Estimates, from a fitted model

# ML-estimated enthalpy of formation from the elements [eV/atom]; ML-estimated highest Γ-point phonon frequency [cm⁻¹]
tantalum silicide (Ta3Si) is -0.35 313
potassium chromium selenide (K2CrSe4) is -0.87 372
LiSbPd is -0.62 309
Mn-Bi compound MnBi2 is -0.06 137
Cmce Rb2CuI3Cl is -1.25 222
europium germanide (EuGe4) is -0.39 233
Li2LaCBrO3 is -2.43 1349
Fe0.93B1.97Zr0.03 is -0.23 901